Estimated by a model fitted to DFT

Task: estimate the ML-estimated HSE06 result for a complex of Cl substituting for C and substitutional N on the C sublattice in 4H-SiC (remark: shallow levels aren't counted).
Answer: transition level above valence band (+1/0) 2.3 eV

Task: estimate the surrogate HSE06 result for Mn on Zn's site next to a vacancy of Zn in wurtzite ZnO (remark: shallow levels aren't counted).
Answer: position of the -1/-2 level above the VBM 1.94 eV

Task: estimate the ML-HSE06 result for Ti on the Ga sublattice paired with Sc on the Ga sublattice at nearest-neighbour distance in zinc-blende GaP (space group F-43m) (remark: shallow levels aren't counted).
Answer: 0/-1 thermodynamic level (from VBM) 1.92 eV

Task: estimate the estimated HSE06 result for P on Si's site next to interstitial C in α-quartz SiO2 (remark: shallow levels aren't counted).
Answer: energy of the +1/0 transition above the valence band top 4 eV

Q: What does surrogate HSE06 give for a nearest-neighbor pair of Sb at an Y site and Ca in place of one Y atom in bixbyite Y2O3 (remark: shallow levels aren't counted)?
A: The position of the +1/-1 level above the VBM is 3.44 eV.

Task: estimate the ML-estimated HSE06 result for a nearest-neighbor pair of Mn substituting for Hf and a La atom occupying a Hf site in baddeleyite-type HfO2 (remark: shallow levels aren't counted).
Answer: -1/-2 ionization level above the VBM 2.05 eV

Task: estimate the ML-predicted HSE06 result for one Ga atom in place of a host O atom and one Cl atom in an interstitial position side by side in rhombohedral perovskite LaAlO3 (remark: shallow levels aren't counted).
Answer: ε(+4/+3) − E_V 1.97 eV

Task: estimate the surrogate HSE06 result for an extra Ni atom between lattice sites and Ti occupying one Sn site on neighbouring sites in rutile SnO2 (space group P42/mnm) (remark: shallow levels aren't counted).
Answer: +2/+1 charge-state transition energy above the VBM 2 eV